amorphous Sb69As12S13Te6 by ML-r2SCAN with HSE06's shift (remark: a learned potential made the glass; this method failed a lab check) -> estimated Tauc gap 0.3 eV
Rh2ScBi (I4/mmm), (111) surface by ML-DFT-r2SCAN -> work function 3.9 eV
CdGa<sub>2</sub>P<sub>4</sub>Sn (#2), temperature: 300 by ML-r2SCAN+rVV10 -> mean lattice thermal conductivity with one isotope of each element at 300 K by the Boltzmann equation in r2SCAN 25 W/(m K)
MoS<sub>4</sub>Tl<sub>2</sub>(210) (#62), from the bulk band edges by ML-DFT-HSE06 -> ionization energy 6.3 eV
bcc Ta, dilute Sr impurity by ML-DFT-r2SCAN -> heat of solution from its element 4.2 eV
AgBaGa<sub>2</sub>Ge (#119) by ML-DFT-r2SCAN -> estimated band gap 0.0 eV
Au<sub>12</sub>O<sub>13</sub>Sb<sub>4</sub> (#217) by ML-DFT-r2SCAN -> formation energy -0.5 eV/atom
Li<sub>2</sub>NiO<sub>4</sub>Si (#31), neutral O-site vacancy, in the oxygen-rich limit by ML-r2SCAN+U -> formation energy 5.8 eV
amorphous Si71Sr19Ti10 oxynitride with 12% N by ML-DFT-r2SCAN (remark: a learned potential made the glass) -> formation energy -2.8 eV/atom
Ce<sub>2</sub>N<sub>4</sub>W (#139), neutral N-site vacancy, in the nitrogen-rich limit by ML-DFT-r2SCAN -> formation energy 2.0 eV
Hf<sub>3</sub>Ir<sub>2</sub>Ta<sub>3</sub>(0001) (#155) by ML-DFT-r2SCAN -> work function 3.5 eV
Cu<sub>3</sub>Se<sub>8</sub>SiY<sub>3</sub> (#81) by ML-r2SCAN+rVV10 -> shear modulus 27 GPa